Y3Ni6Sr5 (Immm), neutral missing Ni atom (VNi), Ni-rich growth conditions by ML-r²SCAN -> defect formation enthalpy ΔHf 0.31 eV